Estimates, from a fitted model

Columns: ML-estimated highest optical phonon frequency [cm⁻¹]; ML-estimated volume per atom [Å^3]; ML-estimated characteristic Debye temperature [kelvins]; ML-estimated polycrystalline shear modulus [GPa]; ML-estimated room-temperature thermal conductivity [W/(cm K)]
CaFe2S2O | 560, 17.45, 320, 31, 0.023
K2PtO2 | 530, 16.98, 290, 31, 0.029
MgO2 | 890, 9.47, 820, 90, 0.14
NaCdCO3F | 1500, 12.77, 340, 24, 0.020
BaTi4O9 | 880, 11.97, 530, 68, 0.019
Ta0.8Ti0.2C0.99 | 680, 10.82, 640, 220, 0.43
Hf0.01Zr0.99SiO4 (space group I41/amd) | 1000, 10.89, 720, 110, 0.13
Tm2Te4SeO14 | 860, 14.54, 270, 28, 0.011